Output of a DFT surrogate for possibly hypothetical materials.

Hf5Ge3/aluminum nitride (000-1) metal-semiconductor junction | ML-r2SCAN | interface energy: 2.2 J/m²
CsCO [I4/mmm] | ML-r2SCAN | electronic permittivity: 2.8
Ni(111) on HfGeO4(112) (scheelite structure) | ML-r2SCAN+rVV10 with HSE06 band edges | electron barrier: 2.9 eV
non-crystalline Ge0.14Te0.79Se0.07 | an ML model of a learned potential | density: 5.4 g/cm³
zirconium diboride/Ga2AsSb(001) metal-semiconductor junction | ML-r2SCAN | interface energy: 1.7 J/m²
crystalline W3Rh/a-ZrO2 stack | ML-r2SCAN (remark: a learned potential made the glass; this method failed a lab check) | effective work function: 4.1 eV
IrPa [P4/mmm] | ML-r2SCAN | bulk modulus: 188 GPa
AgHf3C [Cmcm] | ML-r2SCAN | resistivity at 300 K: 49 μΩ cm
cubic gallium phosphide (110) with a tetragonal AlGaAs2(100) [zincblende (110)] overlayer | ML-r2SCAN+rVV10 with HSE06 band edges | valence offset (film less substrate): 0.2 eV
Sn2Mg6O13 [C2/m], neutral O vacancy, O-rich | ML-r2SCAN | formation energy: 0.5 eV
Ta2MgGa2 [P-3m1], (0001) surface | ML-r2SCAN | work function: 3.7 eV
Ta3Au/β-Ga2O3(-201) metal-semiconductor junction | ML-r2SCAN | interface energy: -1.3 J/m²
Pnma SrZnO2(101) on P-3m1 Ti2O(0001), fit 2 | ML-r2SCAN+rVV10 (remark: this method failed a lab check) | work of separation: 2.7 J/m²
TlCoSe2O8 [R-3] | ML-HSE06 | estimated band gap: 4.0 eV
Sr5SeS4 [I4/mmm] | ML-r2SCANh (remark: without LO-TO splitting) | highest zone-center phonon: 251 cm-1
GaIr2NiMn4 [I-4m2] | ML-r2SCAN | plasma frequency: 3.0 eV